Machine-learning estimates, not calculations

hexagonal Os(10-10)/orthorhombic BaCu2Se2(100) junction / ML-r2SCAN+rVV10 (remark: this method failed a lab check: work of separation) / work per unit area to separate the interface into two free surfaces 2.69 J/m2
film of Ta(110) on Zr-terminated CaZrO3(010) / ML-r2SCAN+rVV10 (remark: this method failed a lab check: a work of adhesion's change between two substrates) / reversible work per unit area to separate the interface into two free surfaces 2.26 J/m2
hexagonal Zr2InN(0001)/rhombohedral Ba2NF(10-14) junction / ML-r2SCAN+rVV10 (remark: this method failed a lab check: work of separation) / work per unit area to separate the interface into two free surfaces 1.65 J/m2
hexagonal Zr(0001)/orthorhombic PtSi(101) junction / ML-r2SCAN+rVV10 / work per unit area to separate the interface into two free surfaces 4.13 J/m2
F-43m CuCl(111)A on Fm-3m Na2O(111) / ML-r2SCAN+rVV10 / work per unit area to separate the interface into two free surfaces 0.32 J/m2
cubic ScAl3(110)/cubic ScPt3(111) junction / ML-r2SCAN+rVV10 / work per unit area to separate the interface into two free surfaces 3.57 J/m2
P4/mmm Ba2Nb5O9(001) on R-3m CuGaO2(01-12) / ML-r2SCAN+rVV10 (remark: this method failed a lab check: work of separation) / work per unit area to separate the interface into two free surfaces 1.34 J/m2
hexagonal AuSn(10-11)/orthorhombic KO(111) junction / ML-r2SCAN+rVV10 (remark: this method failed a lab check: work of separation) / work per unit area to separate the interface into two free surfaces 0.57 J/m2